Approximate values from a learned model

- O-terminated diamond(001)/ZrIr3 interface: ML-DFT (r2SCAN) specific interfacial energy -2.16 J m⁻²
- NbGa3 on Ge(110): ML-DFT (r2SCAN) specific interfacial energy 1.07 J m⁻²
- GaAs(001)/YIr interface: ML-DFT (r2SCAN) specific interfacial energy -0.24 J m⁻²
- InGaAs2(110)/ScAl3 interface: ML-DFT (r2SCAN) specific interfacial energy 0.50 J m⁻²
- Ga2AsSb(110)/ScPd2Ga interface: ML-DFT (r2SCAN) specific interfacial energy 0.46 J m⁻²
- H-terminated diamond(110)/In interface: ML-DFT (r2SCAN) specific interfacial energy -0.62 J m⁻²
- c-BN(001)/NbPt2 interface: ML-DFT (r2SCAN) specific interfacial energy 4.16 J m⁻²
- AlSb(001)/PtGa2 interface: ML-DFT (r2SCAN) specific interfacial energy 0.46 J m⁻²
- VNi2 on Si(110): ML-DFT (r2SCAN) specific interfacial energy -0.26 J m⁻²
- Cu on InGaP2(001): ML-DFT (r2SCAN) specific interfacial energy 0.89 J m⁻²
- ZnO(000-1)/RhSn interface: ML-DFT (r2SCAN) specific interfacial energy 1.28 J m⁻²
- O-terminated diamond(001)/ZrNi2Si2 interface: ML-DFT (r2SCAN) specific interfacial energy -3.18 J m⁻²
- AlGaAs2(001)/Sc5Sn3 interface: ML-DFT (r2SCAN) specific interfacial energy -0.55 J m⁻²
- RhGa on InAlP2(001): ML-DFT (r2SCAN) specific interfacial energy 0.84 J m⁻²
- ZnSe(110)/Pt7Cu interface: ML-DFT (r2SCAN) specific interfacial energy 1.02 J m⁻²
- AlSb(110)/AuGa2 interface: ML-DFT (r2SCAN) specific interfacial energy 0.53 J m⁻²